These calculated values have been blurred a little, so none is exact

approximate r2SCAN gives Ti hopping via vacancies in ZrO2 (P21/c) (monoclinic, on Zr's site, paired with a vacancy of Zr, charge -4) a diffusion barrier (along [0 0 1]) of 2.37 eV.

approximate HSE06 gives a nearest-neighbor pair of O replacing a N atom and substitutional O on the N sublattice in h-BN (remark: the host may rearrange around O_N–O_N(-2)) an energy of the -1/-2 transition above the valence band top of 5.02 eV.

approximate HSE06 gives a H_i interstitial in diamond a +1/0 level relative to the VBM of 1.7 eV.

approximate HSE06 predicts that boron in place of one silicon atom paired with hafnium substituting for silicon in α-quartz SiO2 (P3221) has a binding energy for all-neutral constituents of 0.83 eV.